Predictions of a model fitted to DFT for possibly hypothetical materials (not first-principles results):

At the ML-r²SCAN+rVV10 level, amorphous Ge$_{0.6}$Te$_{0.13}$S$_{0.27}$ (remark: a learned potential made the glass) shows an E of 43.9 GPa.

At the ML-r²SCAN+rVV10 level, P-3m1 PtSe2(0001) on Fm-3m NbC(100) (remark: this method failed a lab check) shows an ideal work of separation (W$_{sep}$) of 0.82 J/m^2.